{"formula": "junction between Al0.5Ga0.5As0.625Sb0.375 and In0.5Al0.3125Ga0.1875P, coherently strained to (001)-oriented GaAs", "xc": "ML-HSE06 + SOC", "remark": "this method failed a lab check", "barrier height for electrons going from Al0.5Ga0.5As0.625Sb0.375 to In0.5Al0.3125Ga0.1875P [eV]": -0.09}
{"formula": "BaCa4O5", "sg": "R-3m", "case": "F on O's site", "xc": "ML-hybrid DFT (HSE06)", "remark": "further charges may be stable", "charge-state transition level (+1/0) referenced to the VBM [eV]": 4.30}
{"formula": "SO2", "sg": "Pm", "case": "(001) surface, from the bulk band edges", "xc": "ML-hybrid DFT (HSE06)", "E_vac − E_VBM [eV]": 8.69}
{"formula": "Y2(SO4)3", "sg": "Pbcn", "xc": "ML-DFT (r2SCAN)", "elastic shear modulus [GPa]": 20.6}
{"formula": "(01-1)-oriented La2SiO4I2 surface", "sg": "P-1, #2", "xc": "ML-r2SCAN+rVV10", "E_vac − E_VBM [eV]": 6.46}
{"formula": "Y2B4WO12", "sg": "R-3, #148", "xc": "ML-DFT (r2SCAN)", "static relative permittivity": 11.7}
{"formula": "(110)-oriented Cd2Cu4Ge3P10N2 surface", "sg": "C2, #5", "xc": "an ML model of the study of adsorption in HSE06 (starting from r2SCAN's structures)", "HSE06 adsorption energy of N [eV]": 0.61}
{"formula": "(11-20)-oriented ZrIn10NiIr15 surface", "sg": "R3m, #160", "xc": "ML-DFT (r2SCAN)", "E_ad of H using r²SCAN [eV]": -0.92}
{"formula": "amorphous Zr0.9P0.1O2.05 on GaN", "xc": "ML-r2SCAN with hybrid band edges", "remark": "a learned potential made the glass; this method failed a lab check", "barrier height for electrons going from GaN to Zr0.9P0.1O2.05 [eV]": 1.60}
{"formula": "Pd(001) on TiO2(001) (anatase structure)", "xc": "ML-r2SCAN+rVV10 with HSE06 band edges", "n-SBH [eV]": 0.64}
{"formula": "YRu4P2", "sg": "Pmmm, #47", "xc": "ML-DFT (r2SCAN)", "plasma frequency [eV]": 3.21}
{"formula": "Hf2Cr3Mn", "sg": "C2/m, #12", "xc": "ML-DFT (r2SCAN)", "elastic shear modulus [GPa]": 74}
{"formula": "junction between β-In0.25Ga1.75O3 and β-AlYO3, coherently strained to (001)-oriented β-In0.25Ga1.75O3", "xc": "an ML model of a dielectric-dependent hybrid + SOC", "remark": "this method failed a lab check", "barrier height for holes going from β-In0.25Ga1.75O3 to β-AlYO3 [eV]": 0.09}
{"formula": "Ni3NbO6", "sg": "Pna21, #33", "xc": "ML-hybrid DFT (HSE06)", "optical dielectric constant": 5.84}
{"formula": "amorphous Ti-doped ZrO2 (17 cation % Ti)", "xc": "ML-r2SCAN+rVV10", "remark": "a learned potential made the glass", "mass per unit volume [g cm⁻³]": 5.29}
{"formula": "Ba3Mg5S4O4", "sg": "Cc", "xc": "ML-hybrid DFT (HSE06)", "optical dielectric constant": 3.83}